Estimates, from a fitted model

Columns: ML-estimated band gap [electron-volts]; ML-estimated characteristic Debye temperature [K]; ML-estimated average atomic volume [Å³ per atom]; ML-estimated Vickers hardness [GPa]
Nd2Ga3SbAs4: 0.35 277 23.2 4.68
Sc1.995Hf0.005O3: 6.0 683 11.86 11.9
SbAg0.92Cu0.08S2: 1.7 183 23.0 1.06
CuV0.7Al0.3Se2: 0.77 250 19.34 3.01
YSiTe3: 1.2 174 32.1 1.83
InNaO6W2: 1.1 400 11.84 10.1
Ag2Pd3S7: 1.0 213 19.23 2.06
Na2Sn2Cd3S8: 2.5 205 25.2 1.61
In0.35Ga0.65As: 1.0 293 24.4 5.2
InFeSe3: 0.9 189 23.7 2.07
RuSb3: 0.17 269 23.6 4.99
Cu0.92Fe0.08I2O6: 2.4 246 14.52 2.74
Rb2SrLi4GeS6: 3.4 283 22.7 2.14
Y0.995Pr0.005AsO4: 5.9 487 13.01 6.3
LaHAs2O7·3H2O (Aea2): 5.6 345 11.15 2.13
Ba4NaGa5Se12: 2.5 195 28.1 2.36